Machine-learning estimates for possibly hypothetical materials.

When the trigonal Co$_2$AlSi$_2$(0001)/hexagonal TaSi$_2$(0001) interface is calculated with ML-r²SCAN+rVV10 (remark: this method failed a lab check), the work of separation is 3.56 J/m².
When the hexagonal WN(0001)/cubic KMgF$_3$(100) interface, fit 2 is calculated with ML-r²SCAN+rVV10 (remark: this method failed a lab check), the work of separation is 0.65 J/m².
We ran ML-r²SCAN+rVV10 on the orthorhombic YSi(001)/cubic TiIr$_3$(111) interface (remark: this method failed a lab check) and found that its work of separation is 3.58 J/m².
When the cubic LiI(100)/tetragonal CuGaS$_2$(110) interface is calculated with ML-r²SCAN+rVV10 (remark: this method failed a lab check), the work of separation is 0.33 J/m².
When the cubic AlP(110)/orthorhombic PdS$_2$(001) interface is calculated with ML-r²SCAN+rVV10 (remark: this method failed a lab check), the work of separation is 0.41 J/m².
We ran ML-r²SCAN+rVV10 on the tetragonal VNi$_3$(001)/orthorhombic CuSe$_2$(001) interface, fit 3 (remark: this method failed a lab check) and found that its work of separation is 3.50 J/m².
We ran ML-r²SCAN+rVV10 on the rhombohedral MgB$_9$N(0001)/hexagonal BeO(0001)A interface (remark: this method failed a lab check) and found that its work of separation is 2.06 J/m².
We ran ML-r²SCAN+rVV10 on the orthorhombic MoO$_3$(100)/α-GaGeTe(0001) interface (remark: this method failed a lab check) and found that its work of separation is 0.26 J/m².
We ran ML-r²SCAN+rVV10 on P4mm BaTiO3(100) on P63/mmc K3P(10-11), fit 2 (remark: this method failed a lab check) and found that its work of separation is 1.32 J/m².
We ran ML-r²SCAN+rVV10 on the tetragonal TiGa$_3$(112)/tetragonal Cu$_2$HgGeS$_4$(001) interface (remark: this method failed a lab check) and found that its work of separation is 1.24 J/m².
We ran ML-r²SCAN+rVV10 on Pnma NaMgF3(001) on P63mc MgTe(11-20) (remark: this method failed a lab check) and found that its work of separation is 0.73 J/m².
When the B2 PrHg(110)/trigonal AgScSe$_2$(10$\bar{1}$0) interface is calculated with ML-r²SCAN+rVV10 (remark: this method failed a lab check), the work of separation is 1.63 J/m².
We ran ML-r²SCAN+rVV10 on the hexagonal Pt$_2$Ge(10$\bar{1}$0)/cubic MgAl$_2$O$_4$(100) interface (remark: this method failed a lab check) and found that its work of separation is 1.60 J/m².
We ran ML-r²SCAN+rVV10 on Fd-3m Gd2Ti2O7(100) on R-3m Ca2PI(10-14) (remark: this method failed a lab check) and found that its work of separation is 1.07 J/m².
We ran ML-r²SCAN+rVV10 on the cubic Ca$_3$SnO(110)/tetragonal NbPd$_3$(112) interface (remark: this method failed a lab check) and found that its work of separation is 1.69 J/m².
When the hexagonal SrCuAs(10$\bar{1}$0)/B1 MgO(100) interface, fit 2 is calculated with ML-r²SCAN+rVV10 (remark: this method failed a lab check), the work of separation is 0.53 J/m².